# Predictions of a model fitted to DFT for known or invented materials (not first-principles results)

With ML-r2SCAN, we obtain for the (11-20) surface of Sc8CO7 in P31m a specific surface energy of 1.35 J/m2.

With ML-r2SCAN+rVV10, we obtain for Al3CTe3Y8 in R-3m a predicted E_gap of 0.00 eV.

Calculations on V on H-terminated diamond(111) with ML-r2SCAN yield an interfacial energy γ of 1.63 J/m2.

Calculations on a-Ge0.26Te0.07S0.67 with ML-r2SCAN+D3 (remark: a learned potential made the glass) yield a predicted band gap (tail states excluded) of 2.17 eV.

With ML-r2SCAN, we obtain for NbSn5Pd3 in P42/nnm a bulk modulus B of 105 GPa.

With ML-r2SCAN+rVV10, we obtain for BaBe2S4 in R3 an elastic shear modulus of 18.9 GPa.

Calculations on C on Te's site in MgTe in F-43m with an ML model of the study of a defect (r2SCAN+rVV10, against HSE06's band edges) (remark: further charges may be stable) yield a mid-gap defect formation energy in the most favourable chemical-potential limit of 3.44 eV.

With ML-r2SCAN+rVV10, we obtain for Ca7GeSe9Sr in C2/c a mean κ_lat at room temperature with no phonon–isotope scattering (r2SCAN phonon BTE) of 2.40 W/(m K).

Calculations on Ga2Mn6Ru in P-1 with ML-r2SCAN+rVV10 yield a bulk modulus B of 104 GPa.

Calculations on Al2As2Ca4Se3 in R-3m with ML-r2SCAN yield a bulk modulus B of 57 GPa.

With ML-r2SCAN+rVV10, we obtain for C8H16Cl2N4O2 in P21 an effective hole mass of 8.4 m_0.

Calculations on Fe3K2O4 in C2/c with ML-r2SCAN+U yield a conduction-band effective mass of 0.55 m_0.

Calculations on oxygen vacancy (V_O) diffusion in O2Sn in P42/mnm (path: the easiest) with ML-r2SCAN+U on a learned potential's paths yield a migration energy ΔEm of 1.46 eV.

With ML-r2SCAN, we obtain for As2CaSi in I-42d an electronic contribution to the dielectric constant from r2SCAN of 9.5.

Calculations on Sr2PdCuBi2 in P-6m2 with ML-r2SCAN+rVV10 yield a bulk modulus B of 51.5 GPa.

With ML-GW (G0W0 from r2SCAN), we obtain for Tm2Te3 in Pnma (remark: 4f levels left out) a predicted E_gap of 0.83 eV.

Calculations on Cu2LiNbS4 in I-4 with ML-r2SCAN+rVV10 yield a predicted E_gap of 1.39 eV.

Calculations on Ga2Mg5O10Ti in Pmc21 with ML-r2SCAN yield a conduction-band effective mass of 1.60 m_0.

With ML-r2SCAN, we obtain for PdCu6Ge2 in R-3 an E_f of -0.02 eV/atom.

With ML-r2SCAN+rVV10 with HSE06 band edges, we obtain for a Fm-3m Na2O(111)/Fm-3m K2Pt(111) heterostructure a valence band offset Ev(Na2O) − Ev(K2Pt) of -0.91 eV.

Calculations on Ga2Ge2O7 in P21/c with ML-r2SCAN yield an effective hole mass of 4.1 m_0.

Calculations on amorphous As–Te–Se (8 at.% As, 9 at.% Te and 83 at.% Se) with ML-r2SCAN+rVV10 (remark: a learned potential made the glass) yield an energy of formation ΔEf of 0.07 eV/atom.

Calculations on a-Ge0.2Sb0.17Te0.09Se0.54 with an ML model of a learned potential yield a dens. of 4.66 g/cc.

Calculations on the BiTe2O5(OH) bilayer with ML-r2SCAN+rVV10 (remark: this method failed a lab check) yield a W_sep of 0.411 J/m2.

Calculations on the O3Sb2 (100) surface in P21/m with ML-RPBE yield an O adsorption energy (RPBE) of 2.50 eV.

With ML-r2SCAN, we obtain for CaPS in Pnma a conduction-band effective mass of 0.46 m_0.

Calculations on a dilute Ir impurity in W in Im-3m with ML-r2SCAN yield a dissolution energy from the elemental solute of 0.73 eV.

Calculations on a dilute Ru solute in Ti in Fm-3m with ML-r2SCAN yield a dissolution energy from the elemental solute of -0.88 eV.

With ML-r2SCAN, we obtain for Sc4C3 in I-43d an electronic contribution to the dielectric constant from r2SCAN of 16.0.

Calculations on Ta2C on Si(001), with segregated Bi with ML-r2SCAN with HSE06 band edges (remark: this method failed a lab check) yield a barrier height ΦBn of 0.29 eV.

With ML-r2SCAN, we obtain for MoO4Rb2 in C2/m an effective hole mass of 6.7 m_0.

Calculations on the Te_Se defect in Cu6S8Se4Sn3Zn3 in Cm (at the chemical potential limit most favorable to the defect) with ML-r2SCAN with HSE06 band edges (remark: further charges may be stable) yield an E_form (EF at midgap) of 0.20 eV.